1. junction between Cd0.5625Zn0.4375Se and Zn0.25Cd0.1875Mg0.5625Se, (001) orientation, at the in-plane lattice constant of InP: ML-HSE06 + spin-orbit coupling (remark: this method failed a lab check) valence band offset ΔEv (positive if lower in the second layer) 0.45 eV
2. junction between Zn0.1875Mg0.8125S0.0625Se0.9375 and In0.25Al0.625Ga0.125As, (001) orientation, at the in-plane lattice constant of InP: ML-HSE06 + spin-orbit coupling (remark: this method failed a lab check) valence band offset ΔEv (positive if lower in the second layer) -1.47 eV
3. junction between In0.5Al0.375Ga0.125P and AlP0.9375As0.0625, (001) orientation, at the in-plane lattice constant of Al0.3125Ga0.6875As: ML-HSE06 + spin-orbit coupling (remark: this method failed a lab check) valence band offset ΔEv (positive if lower in the second layer) 0.15 eV
4. junction between In0.625Ga0.375P0.1875Sb0.8125 and Al0.8125In0.1875Sb, (110) orientation, at the in-plane lattice constant of In0.25Al0.75Sb: ML-HSE06 + spin-orbit coupling (remark: this method failed a lab check) valence band offset ΔEv (positive if lower in the second layer) 0.26 eV
5. junction between In0.3125Ga0.6875As0.8125Sb0.1875 and Hg0.5Zn0.5S0.3125Se0.6875, (001) orientation, at the in-plane lattice constant of GaAs: ML-HSE06 + spin-orbit coupling (remark: this method failed a lab check) valence band offset ΔEv (positive if lower in the second layer) 0.89 eV
6. junction between Ga0.8125Al0.1875Sb and In0.375Al0.625As0.5Sb0.5, (001) orientation, at the in-plane lattice constant of In0.875Al0.125As: ML-HSE06 + spin-orbit coupling (remark: this method failed a lab check) valence band offset ΔEv (positive if lower in the second layer) 0.51 eV
7. In0.3125Al0.4375Ga0.25N/AlN on ZnO(0001): ML-HSE06 + spin-orbit coupling (remark: this method failed a lab check) valence band offset ΔEv (positive if lower in the second layer) 0.45 eV
8. junction between Al0.8125In0.1875N and Ga0.8125Al0.1875N, (0001) orientation, at the in-plane lattice constant of GaN: ML-HSE06 + spin-orbit coupling (remark: this method failed a lab check) valence band offset ΔEv (positive if lower in the second layer) -0.17 eV
9. junction between In0.0625Ga0.9375As0.4375P0.5625 and In0.1875Al0.5Ga0.3125P0.1875Sb0.8125, (001) orientation, at the in-plane lattice constant of In0.25Al0.75As: ML-HSE06 + spin-orbit coupling (remark: this method failed a lab check) valence band offset ΔEv (positive if lower in the second layer) -0.70 eV
10. junction between In0.125Ga0.875P0.75Sb0.25 and AlP0.3125As0.6875, (110) orientation, at the in-plane lattice constant of Ge: ML-HSE06 + spin-orbit coupling (remark: this method failed a lab check) valence band offset ΔEv (positive if lower in the second layer) 0.75 eV
11. AlAs0.875P0.125/In0.8125Ga0.1875P on Ge(001): ML-HSE06 + spin-orbit coupling (remark: this method failed a lab check) valence band offset ΔEv (positive if lower in the second layer) -0.21 eV
12. Hg0.625Zn0.375S/In0.25Al0.75As on ZnSe(001): ML-HSE06 + spin-orbit coupling (remark: this method failed a lab check) valence band offset ΔEv (positive if lower in the second layer) -0.63 eV